Estimated by a model fitted to DFT

| compound | theory | ideal work of separation [J m⁻²] |
|---|---|---|
| hexagonal WC(10-10) on monoclinic NbAs2(001) | ML-predicted r²SCAN+rVV10 | 3.55 |
| CsCl-type PrCd(100) on cubic YSb(100) | ML-predicted r²SCAN+rVV10 | 1.41 |
| orthorhombic ScGe2(021) on bcc Na(110) | ML-predicted r²SCAN+rVV10 | 1.28 |
| hexagonal Mg(0001) on tetragonal CoPt(101) | ML-predicted r²SCAN+rVV10 | 3.03 |